Neural-network predictions:

| formula | symmetry | method | result |
|---|---|---|---|
| Sr₆Y₅PSe₁₀ | C2/m | ML-r²SCAN+rVV10 | predicted electronic band gap 0.0 eV |
| TaPd₂/6H-SiC(0001) metal-semiconductor junction | - | ML-r²SCAN | energy per unit interface area 1.5 J/m2 |